# Predictions of a model fitted to DFT for materials that may not exist (not simulated directly)

We ran ML-r2SCAN+rVV10 with HSE06 band edges on a R3̄m MgCN₂ (011̄2)/P6₃/mmc Al₅C₃N (0001) stack and found that its electron barrier from Al₅C₃N into MgCN₂ is 0.98 eV.
We ran ML-DFT (r2SCAN) on GeInNi₄Sr₂ in P2₁/c and found that its cohesive energy per atom is 3.84 eV per atom.